These calculated values have been blurred a little, so none is exact.

When orthorhombic GeAsSe(001) on a tetragonal Cu2ZnGeS4(001) substrate is treated with approximate r2SCAN+rVV10 with HSE06 band edges, the valence band offset of the film with respect to the substrate is about -0.9 eV.
The approximate r²SCAN number for the lowest energy found at a separation of 3.23 Å relative to the nearest-neighbor pair (charge state +2) of the Cl_O–Ga_Zn pair in zincite (zinc(II) oxide) is -0.45 eV.
The approximate HSE06 number for the binding energy (Ge_Si[0] + In_Si[0] ⇌ (Ge_Si–In_Si)[0], energy cost of separating the pair) of the Ge_Si–In_Si pair in diamond cubic silicon (remark: Ge_Si–In_Si(0) may not be converged) is 0.42 eV.
Next is Si0.5Ge0.5/Si0.28125Ge0.71875 on Si0.5Ge0.5(001), where approximate HSE06+SOC puts the conduction band offset of the second layer with respect to the first layer at 0.03 eV.
Note that the approximate r²SCAN activation energy of diffusion for vacancy-assisted diffusion of substitutional Mg on Al sites in fcc aluminum is about 1.96 eV.
Approximate r2SCAN+rVV10 with HSE06 band edges | a vertical SnSe/SnSe2 heterostructure of monolayers (remark: unreliable, as it has next to no gap; this method failed a lab check: barrier for holes) | valence band offset of the bottom layer with respect to the top layer | about -1.5 eV
Approximate r²SCAN predicts the migration barrier for 3D percolation for C migration by the interstitial mechanism in LiTaO3 (R3c, rhombohedral, charge -2) (remark: The lowest form's or the saddle's largest moves, in the smaller cell and then in HSE06, add up to over 0.8 Å, so HSE06's value is less sure) to be about 0.82 eV.
Going by approximate HSE06, the energy at the substitutional site in the second Ge atomic layer relative to the main interface site for Se incorporated on Ge or Si sites at the boundary between the Ge layer and the underlying Si(110) (1.59×10¹⁴ atoms/cm²) should be about 0.01 eV.
In this work, the migration barrier for 3D percolation for Mn migration by the interstitial mechanism in In2O3 (Ia-3, bixbyite, charge +3, unpaired electrons: 4) (remark: r2SCAN's barrier changed by +0.40 eV from the smaller supercell to the larger, so it may not be converged in the cell's size) at the approximate r²SCAN level is 0.39 eV.
Evaluating the conduction band offset of the second layer with respect to the first layer for the GaAs/AlAs0.3125P0.5Sb0.1875 heterojunction on GaAs(110) with approximate HSE06+SOC gives about -0.15 eV.
The energy at the top of the highest solute-atom jump obtained with approximate r²SCAN for vacancy-assisted diffusion of substitutional Sc on Mg sites in rock-salt magnesia (q=-1) is 2.6 eV.
With the approximate HSE06 functional, the segregation energy from bulk Si for S_Ge or S_Si at the interface between Si and the Si0.75Ge0.25(001) substrate (1.66×10¹⁴ atoms/cm²) (remark: the alloy is an ordered stand-in) works out to about -0.06 eV.
Approximate r²SCAN lowest energy found at a separation of 4.71 Å relative to the nearest-neighbor pair (charge state 0) for the Ga_Ge–Sb_Ge pair in germanium-I: about 0.33 eV.
What does approximate HSE06+SOC give for the shift in the Schottky barrier for electrons of As-doped a-Ti0.50Si0.50/Si contact sample 17 (dopant on Si site 4, layer 2, coordination: 3 Ti + 3 Si)? -0.24 eV.
